Rough figures, taken from calculations and perturbed at random.

Entry for the Si-Zr pair (Si(Sc)–Zr(Sc)) in cubic scandium sesquioxide: approximate HSE (+1/+2) charge transition level above the VBM = about 4.83 eV.
When the Y-F pair (Y(Ca)–F(i)) in alpha-calcium difluoride (remark: the host may rearrange around Y_Ca–F_i(-1)) is treated with approximate r²SCAN, the (−1/0) charge transition level above the VBM is about 8.1 eV.
Entry for the Hf-vacancy pair (Hf(Al)–V(O)) in alpha-aluminum(III) oxide (R-3c, rhombohedral): approximate HSE (−2/−1) charge transition level above the VBM = 7.19 eV.
The short answer is that the approximate r²SCAN (+1/+2) charge transition level above the VBM for the S-vacancy pair (S(C)–V(C)) in 4H-carborundum is about 0.88 eV.
Note on Ge on Al's site next to La on Al's site in α-Al2O3 (R-3c) (remark: some electrons of Ge_Al–La_Al(-3) may be the host's own): (−3/−1) charge transition level above the VBM with approximate HSE is about 7.65 eV.
Within the approximate r²SCAN approximation, the (−1/0) charge transition level above the VBM for Mo on W's site next to a vacancy of Se in 2H-WSe2 (P63/mmc) takes the value 0.5 eV.
The value we adopt for the approximate HSE (0/+1) charge transition level above the VBM of B on C's site next to interstitial C in C (Fd-3m) is about 1.03 eV.
Density functional theory with approximate PBE0 puts the (−4/−3) charge transition level above the VBM for a vacancy of Mg next to a vacancy of Mg in MgO (Fm-3m) (remark: v_Mg–v_Mg(-4) may not be converged) at 2.8 eV.
